Output of a DFT surrogate for known or invented materials:

When Y7GdSe5 in Fm-3m is calculated with ML-r2SCAN meta-GGA, the E_form is -1.54 eV per atom.
We ran ML-r2SCAN meta-GGA on MgAu4Zn3 in R3 and found that its E_form is -0.31 eV per atom.
When ZrVSi2MoN6 in C2/m is calculated with ML-r2SCAN meta-GGA, the E_form is -1.19 eV per atom.
We ran ML-r2SCAN meta-GGA on Nb5Pd4P4 in I4/m and found that its E_form is -0.83 eV per atom.
When Cs4Sr4InTe6S in R-3m is calculated with ML-HSE06+D3, the E_form is -1.54 eV per atom.
When YGaPtSi2 in I-4m2 is calculated with ML-r2SCAN meta-GGA, the E_form is -0.75 eV per atom.
We ran ML-r2SCAN meta-GGA on TiV2Tc2 in R-3m and found that its E_form is -0.44 eV per atom.
We ran ML-r2SCAN meta-GGA on SrSc2Cu9Sn5 in I4/mcm and found that its E_form is -0.29 eV per atom.